Estimated by a model fitted to DFT

Calculations on a Ge (111)/LiF (100) junction with ML-r2SCAN+rVV10 yield a work of separation of 0.3 J m-2.
With ML-r2SCAN+rVV10, we obtain for a La₂O₂Te (103)/cubic CdS (110) junction a work of separation of 0.68 J m-2.
Calculations on an YSi (010)/NaN₃ (112̄0) junction with ML-r2SCAN+rVV10 (remark: this method failed a lab check: work of separation) yield a work of separation of 0.65 J m-2.
Calculations on a Mo₃Si (100)/V₃Si (111) junction with ML-r2SCAN+rVV10 yield a work of separation of 4.97 J m-2.
Calculations on a MgAu (110)/GaSb (110) junction with ML-r2SCAN+rVV10 (remark: this method failed a lab check: work of separation) yield a work of separation of 0.98 J m-2.
Calculations on P63/mmc Mo2GaC(10-10) on P-3m1 CaO2H2(0001) with ML-r2SCAN+rVV10 (remark: this method failed a lab check: work of separation) yield a work of separation of 0.34 J m-2.
With ML-r2SCAN+rVV10, we obtain for a Pt₃Si (111̄)/monoclinic MoO₂ (100) junction a work of separation of 2.3 J m-2.
With ML-r2SCAN+rVV10, we obtain for a CuInO₂ (011̄2)/Y₂Si₂O₇ (110) junction a work of separation of 1.14 J m-2.
Calculations on an InSb (111)A/SnS (100) junction with ML-r2SCAN+rVV10 yield a work of separation of 0.43 J m-2.
Calculations on a 4H SiC (101̄0)/ZnRh₂O₄ (111) junction with ML-r2SCAN+rVV10 yield a work of separation of 3.91 J m-2.
With ML-r2SCAN+rVV10, we obtain for P63/mmc Ru(0001) on R-3m Sr2NBr(10-14) (remark: this method failed a lab check: work of separation) a work of separation of 1.29 J m-2.
Calculations on Sb(0001) on TiO2-ended SrTiO3(001) (cubic perovskite structure) with ML-r2SCAN+rVV10 (remark: this method failed a lab check: a work of adhesion's change between two substrates) yield a work of separation of 0.36 J m-2.